Estimates, from a fitted model

# ML-estimated compression modulus [gigapascals]; ML-estimated thermal conductivity [W/(m K)]
Li2SnC4Br6N4O3 is 10, 1.22
Mn0.85Ru0.15In2O4 is 160, 6.9
Al3Ti0.95Sc0.05 is 100, 44.7
Al0.54Fe0.46O2H is 140, 6.2
Mn2Nd2O7 is 180, 3.96
Sr2GeSiN4 is 130, 4.27
Ru3As is 250, 9.3
Ta2AlB is 220, 35.4
SnBa5B2O10 (Pnma) is 79, 1.37
CsFe4Sb12 is 80, 1.84
GeISe3 is 17, 0.87
ZrTeO4 is 69, 2.11
CuCoS2 is 100, 7.5
Rh1.12Si2.88 is 160, 12.4
TiH1.38F0.12 is 120, 11.9
Ce0.77Nd0.23O1.925 is 190, 6.7
Sr5Ge3O12 is 80, 2.85
MnNiAs is 100, 7.7
K2ZnC2O6 is 50, 1.85
Al6As is 75, 32.5
Fe3Ge2Te6 is 35, 1.71
Zn2W3N is 250, 12.4
Ca2Si4Hg4H2O15 is 100, 1.40
Li1.83Na0.17O is 76, 6.6